Estimates for ideal, clean interfaces

With estimated r²SCAN+rVV10, we obtain for Pd3S(110) on top of bcc W(110) a work per unit area to separate the interface into two free surfaces of 4.06 J/m2. Calculations on NbPd3(001) on top of TiB(001) with estimated r²SCAN+rVV10 yield a work per unit area to separate the interface into two free surfaces of 4.62 J/m2. With estimated r²SCAN+rVV10, we obtain for Pm-3m MgPd(110) on Pnnm Ti2Se(100) a work per unit area to separate the interface into two free surfaces of 2.25 J/m2. With estimated r²SCAN+rVV10, we obtain for W(110) bonded to CoSi(001) (FeSi type) (remark: this method has passed no lab check, and failed one on pairs that react) a reversible work per unit area to separate the interface into two free surfaces of 4.79 J/m2. With estimated r²SCAN+rVV10, we obtain for Sr(0001) on top of AlP(110) (remark: this method failed a lab check: work of separation) a work per unit area to separate the interface into two free surfaces of 1.28 J/m2. With estimated r²SCAN+rVV10, we obtain for CaHCl(001) on top of cubic HfO2(110) a work per unit area to separate the interface into two free surfaces of 0.37 J/m2. With estimated r²SCAN+rVV10, we obtain for TiSb2(112) on top of FeSn(0001) a work per unit area to separate the interface into two free surfaces of 2.52 J/m2. Calculations on Ni(001) bonded to LiCl(001) (rock salt type) with estimated r²SCAN+rVV10 (remark: this method failed a lab check: a work of adhesion's change between two substrates) yield a reversible work per unit area to separate the interface into two free surfaces of 0.61 J/m2. With estimated r²SCAN+rVV10, we obtain for CuRhO2(01-12) on top of NaRhO2(10-14) a work per unit area to separate the interface into two free surfaces of 2.55 J/m2. With estimated r²SCAN+rVV10, we obtain for Pm-3m AuZn(110) on Fm-3m YP(100) a work per unit area to separate the interface into two free surfaces of 1.31 J/m2. With estimated r²SCAN+rVV10, we obtain for CrGeTe3(0001) on top of WSe2(0001) a work per unit area to separate the interface into two free surfaces of 0.3 J/m2. Calculations on BaAg5(0001) on top of LaPb3(110) with estimated r²SCAN+rVV10 yield a work per unit area to separate the interface into two free surfaces of 1.43 J/m2. Calculations on Pm-3m ScAl3(110) on Pm-3m LaMg(110) with estimated r²SCAN+rVV10 yield a work per unit area to separate the interface into two free surfaces of 2.45 J/m2. Calculations on Ca(111) bonded to ZrO2(−111) (baddeleyite structure) with estimated r²SCAN+rVV10 (remark: this method failed a lab check: a work of adhesion's change between two substrates) yield a reversible work per unit area to separate the interface into two free surfaces of 1.31 J/m2. With estimated r²SCAN+rVV10, we obtain for P63/mmc Zr(0001) on R-3m NaN3(01-12) (remark: this method failed a lab check: work of separation) a work per unit area to separate the interface into two free surfaces of 0.97 J/m2. With estimated r²SCAN+rVV10, we obtain for TlBiS2(10-14) on top of cubic HfO2(110) a work per unit area to separate the interface into two free surfaces of 0.79 J/m2.